compound  theory  remark  result
amorphous Al0.41La0.33Sc0.26O0.896N0.403  ML-DFT-r2SCAN  a learned potential made the glass  estimated bandgap energy with band tails included 2.8 eV
amorphous 76.5SiO2–12.3Y2O3–11.1Sc2O3 (mol%)  ML-DFT-r2SCAN  a learned potential made the glass  estimated bandgap energy with band tails included 4.5 eV
amorphous As19Si8Sb10S59Se4  ML-r2SCAN+D3  a learned potential made the glass  estimated band gap (tail states excluded) 2.1 eV
amorphous Si38Sc32Ti30 oxynitride with 37% N  ML-DFT-r2SCAN  a learned potential made the glass  estimated bandgap energy with band tails included 2.2 eV
amorphous La39Si37Ta24 oxide  ML-DFT-r2SCAN  a learned potential made the glass  estimated bandgap energy with band tails included 4.2 eV
amorphous 59.5SiO2–19La2O3–10.7SrO–10.7TiO2 (mol%)  ML-DFT-r2SCAN  a learned potential made the glass  estimated bandgap energy with band tails included 3.7 eV
amorphous As43Ge13Si9S34Se1  ML-r2SCAN+D3  a learned potential made the glass  estimated band gap (tail states excluded) 1.7 eV
amorphous Ge0.5Ti0.28Ta0.15Sc0.07O1.862N0.119  ML-DFT-HSE06  a learned potential made the glass  estimated bandgap energy with band tails included 4.0 eV